{"formula": "NbO₄Y", "sg": "C2/c, #15", "case": "Oᵢ center, Δμ at the growth limit of lowest defect ΔH_f", "xc": "ML-r2SCAN with HSE06 band edges", "remark": "further charges may be stable", "formation energy in the 0 charge state with the Fermi level at the valence band maximum [eV]": 2.69}
{"formula": "Ba2Ge2AsOF9", "sg": "P-1", "case": "O on F's site, in the growth that favours it most", "xc": "ML-r2SCAN+rVV10 with HSE06 band edges", "remark": "further charges may be stable", "formation energy in the 0 charge state with the Fermi level at the valence band maximum [eV]": 1.29}
{"formula": "MgRh₂Se₄", "sg": "Fd3̄m, #227", "case": "Al_Mg center, Δμ at the growth limit of lowest defect ΔH_f", "xc": "ML-r2SCAN with HSE06 band edges", "remark": "further charges may be stable", "formation energy in the 0 charge state with the Fermi level at the valence band maximum [eV]": 0.97}
{"formula": "As3P7", "sg": "P212121", "case": "O on P's site, in the growth that favours it most", "xc": "ML-r2SCAN with HSE06 band edges", "remark": "further charges may be stable", "formation energy in the 0 charge state with the Fermi level at the valence band maximum [eV]": 2.01}
{"formula": "Bi₂Se₃", "sg": "C2/m, #12", "case": "P_Se center, Δμ at the growth limit of lowest defect ΔH_f", "xc": "ML-r2SCAN+rVV10 with HSE06 band edges", "remark": "further charges may be stable", "formation energy in the 0 charge state with the Fermi level at the valence band maximum [eV]": 1.38}
{"formula": "CdNi₂S₃SnTe", "sg": "Cm, #8", "case": "S_Te center, Δμ at the growth limit of lowest defect ΔH_f", "xc": "ML-r2SCAN+rVV10 with HSE06 band edges", "remark": "further charges may be stable", "formation energy in the 0 charge state with the Fermi level at the valence band maximum [eV]": 0.03}
{"formula": "BiS₃Y", "sg": "P2₁/m, #11", "case": "Zr_Y center, Δμ at the growth limit of lowest defect ΔH_f", "xc": "ML-r2SCAN+rVV10 with HSE06 band edges", "remark": "further charges may be stable", "formation energy in the 0 charge state with the Fermi level at the valence band maximum [eV]": 0.83}
{"formula": "GeSi", "sg": "P3m1, #156", "case": "Hᵢ center, Δμ at the growth limit of lowest defect ΔH_f", "xc": "ML-r2SCAN with HSE06 band edges", "remark": "further charges may be stable", "formation energy in the 0 charge state with the Fermi level at the valence band maximum [eV]": 2.28}
{"formula": "As₂Ba₂Mg", "sg": "Cmc2₁, #36", "case": "Al_Mg center, Δμ at the growth limit of lowest defect ΔH_f", "xc": "ML-r2SCAN+rVV10 with HSE06 band edges", "remark": "further charges may be stable", "formation energy in the 0 charge state with the Fermi level at the valence band maximum [eV]": 0.98}
{"formula": "Ag₂O₂₉Si₉Ta₄", "sg": "P1̄, #2", "case": "H_Ag center, Δμ at the growth limit of lowest defect ΔH_f", "xc": "ML-r2SCAN with HSE06 band edges", "remark": "further charges may be stable", "formation energy in the 0 charge state with the Fermi level at the valence band maximum [eV]": 2.12}
{"formula": "Bi₂O₉Si₃", "sg": "P6₃/m, #176", "case": "Sn_Bi center, Δμ at the growth limit of lowest defect ΔH_f", "xc": "ML-r2SCAN with HSE06 band edges", "remark": "further charges may be stable", "formation energy in the 0 charge state with the Fermi level at the valence band maximum [eV]": 1.66}
{"formula": "ScSe₃Y", "sg": "C2/m, #12", "case": "I_Se center, Δμ at the growth limit of lowest defect ΔH_f", "xc": "ML-r2SCAN+rVV10 with HSE06 band edges", "remark": "further charges may be stable", "formation energy in the 0 charge state with the Fermi level at the valence band maximum [eV]": 0.67}
{"formula": "Bi2AsS2", "sg": "C2/m", "case": "Br on S's site, in the growth that favours it most", "xc": "ML-r2SCAN+rVV10 with HSE06 band edges", "remark": "further charges may be stable", "formation energy in the 0 charge state with the Fermi level at the valence band maximum [eV]": 0.61}
{"formula": "alpha-S₃Tb₂", "case": "La_Tb center, Δμ at the growth limit of lowest defect ΔH_f", "xc": "ML-r2SCAN with HSE06 band edges", "remark": "further charges may be stable", "formation energy in the 0 charge state with the Fermi level at the valence band maximum [eV]": 0.13}
{"formula": "Al₂GaP₃", "sg": "Cc, #9", "case": "Ge_Al center, Δμ at the growth limit of lowest defect ΔH_f", "xc": "ML-r2SCAN with HSE06 band edges", "remark": "further charges may be stable", "formation energy in the 0 charge state with the Fermi level at the valence band maximum [eV]": 1.19}
{"formula": "AlO₄P", "sg": "P3₁21, #152", "case": "N_O center, Δμ at the growth limit of lowest defect ΔH_f", "xc": "ML-r2SCAN with HSE06 band edges", "remark": "further charges may be stable", "formation energy in the 0 charge state with the Fermi level at the valence band maximum [eV]": 2.63}
{"formula": "BiO₄Sb", "sg": "C2/c, #15", "case": "Ho_Bi center, Δμ at the growth limit of lowest defect ΔH_f", "xc": "ML-r2SCAN with HSE06 band edges", "remark": "further charges may be stable", "formation energy in the 0 charge state with the Fermi level at the valence band maximum [eV]": 0.58}
{"formula": "GeO₆Se₂", "sg": "P2₁/c, #14", "case": "Br_O center, Δμ at the growth limit of lowest defect ΔH_f", "xc": "ML-r2SCAN with HSE06 band edges", "remark": "further charges may be stable", "formation energy in the 0 charge state with the Fermi level at the valence band maximum [eV]": 2.81}
{"formula": "InO3Pr", "sg": "Pnma", "case": "substitutional terbium on the indium site, in the growth that favours it most", "xc": "ML-r2SCAN with HSE06 band edges", "remark": "further charges may be stable", "formation energy in the 0 charge state with the Fermi level at the valence band maximum [eV]": 0.47}
{"formula": "Ba₄Cu₃Nb", "sg": "P4̄3m, #215", "case": "Mo_Nb center, Δμ at the growth limit of lowest defect ΔH_f", "xc": "ML-r2SCAN+rVV10 with HSE06 band edges", "remark": "further charges may be stable", "formation energy in the 0 charge state with the Fermi level at the valence band maximum [eV]": 1.14}
{"formula": "BaF₈Sr₃", "sg": "Pm3̄m, #221", "case": "Ba_Sr center, Δμ at the growth limit of lowest defect ΔH_f", "xc": "ML-r2SCAN with HSE06 band edges", "remark": "further charges may be stable", "formation energy in the 0 charge state with the Fermi level at the valence band maximum [eV]": 0.23}
{"formula": "N₃Sr₂V", "sg": "C2/c, #15", "case": "La_Sr center, Δμ at the growth limit of lowest defect ΔH_f", "xc": "ML-r2SCAN with HSE06 band edges", "remark": "further charges may be stable", "formation energy in the 0 charge state with the Fermi level at the valence band maximum [eV]": 0.24}
{"formula": "Au₃Bi₄Y₃", "sg": "I4̄3d, #220", "case": "C_Bi center, Δμ at the growth limit of lowest defect ΔH_f", "xc": "ML-r2SCAN+rVV10 with HSE06 band edges", "remark": "further charges may be stable", "formation energy in the 0 charge state with the Fermi level at the valence band maximum [eV]": 4.42}
{"formula": "O₃Zr", "sg": "P2₁/m, #11", "case": "Sb_O center, Δμ at the growth limit of lowest defect ΔH_f", "xc": "ML-r2SCAN+rVV10 with HSE06 band edges", "remark": "further charges may be stable", "formation energy in the 0 charge state with the Fermi level at the valence band maximum [eV]": 4.37}
{"formula": "S₃Sr", "sg": "P4̄2₁m, #113", "case": "N_S center, Δμ at the growth limit of lowest defect ΔH_f", "xc": "ML-r2SCAN with HSE06 band edges", "remark": "further charges may be stable", "formation energy in the 0 charge state with the Fermi level at the valence band maximum [eV]": 3.02}
{"formula": "CuGaSSe", "sg": "I2₁2₁2₁, #24", "case": "Sn_Ga center, Δμ at the growth limit of lowest defect ΔH_f", "xc": "ML-r2SCAN with HSE06 band edges", "remark": "further charges may be stable", "formation energy in the 0 charge state with the Fermi level at the valence band maximum [eV]": 1.31}
{"formula": "Al₂PtS₄", "sg": "Pnma, #62", "case": "Sr_Pt center, Δμ at the growth limit of lowest defect ΔH_f", "xc": "ML-r2SCAN with HSE06 band edges", "remark": "further charges may be stable", "formation energy in the 0 charge state with the Fermi level at the valence band maximum [eV]": 1.76}
{"formula": "Bi₃Ir₈S₂Sb₅Se₆", "sg": "R3, #146", "case": "Sb_Se center, Δμ at the growth limit of lowest defect ΔH_f", "xc": "ML-r2SCAN+rVV10 with HSE06 band edges", "remark": "further charges may be stable", "formation energy in the 0 charge state with the Fermi level at the valence band maximum [eV]": 0.93}
{"formula": "Cu₂RbS₄V", "sg": "Ama2, #40", "case": "Br_S center, Δμ at the growth limit of lowest defect ΔH_f", "xc": "ML-r2SCAN with HSE06 band edges", "remark": "further charges may be stable", "formation energy in the 0 charge state with the Fermi level at the valence band maximum [eV]": 1.04}
{"formula": "Ag2Al2TeSe3", "sg": "C2", "case": "F on Se's site, in the growth that favours it most", "xc": "ML-r2SCAN+rVV10 with HSE06 band edges", "remark": "further charges may be stable", "formation energy in the 0 charge state with the Fermi level at the valence band maximum [eV]": 2.53}
{"formula": "ZnSeO3", "sg": "Pnma", "case": "interstitial O, in the growth that favours it most", "xc": "ML-r2SCAN with HSE06 band edges", "remark": "further charges may be stable", "formation energy in the 0 charge state with the Fermi level at the valence band maximum [eV]": 3.07}
{"formula": "S₃Sc₂", "sg": "Ia3̄, #206", "case": "N_S center, Δμ at the growth limit of lowest defect ΔH_f", "xc": "ML-r2SCAN with HSE06 band edges", "remark": "further charges may be stable", "formation energy in the 0 charge state with the Fermi level at the valence band maximum [eV]": 2.57}